Surrogate-model predictions

With ML-estimated r2SCAN+rVV10, we obtain for SrHfO3(101) [Pnma] on CaS(100) [Fm-3m] a work of separation of 1.77 J/m².

With ML-estimated r2SCAN+rVV10, we obtain for Ti8C5(0001) [R-3m] on Sc2O2S(0001) [P6_3/mmc] (remark: this method failed a lab check: work of separation) a work of separation of 3.09 J/m².